Learned estimates of DFT results for known or invented materials

Calculations on triclinic SrCu₂As₂O₈ (P1̄, no. 2) with ML-r2SCAN+U yield an effective mass (holes) of 9.2 m_e. Calculations on cubic Sr₄P₂Se (Fd3̄m, no. 227) with ML-r2SCAN+rVV10 yield an effective mass (holes) of 4.5 m_e. Calculations on rhombohedral VHfO₃ (R3̄, no. 148) with ML-r2SCAN+U yield an effective mass (holes) of 12.3 m_e. With ML-r2SCAN+rVV10, we obtain for GaH8C6Se2Br3N4 (P-1) an effective mass (holes) of 4.3 m_e. With ML-r2SCAN, we obtain for trigonal Sn₃Cs₆SbOF₂₁ (P3̄m1, no. 164) an effective mass (holes) of 37 m_e. Calculations on CaHg2Sb2As2F24 (P-6m2) with ML-r2SCAN+rVV10 yield an effective mass (holes) of 8.2 m_e. Calculations on triclinic SnMn₂Bi₄O₁₄ (P1, no. 1) with ML-r2SCAN+U yield an effective mass (holes) of 4.9 m_e. With ML-r2SCAN, we obtain for monoclinic NbScCaO₅ (P2₁, no. 4) an effective mass (holes) of 3.5 m_e.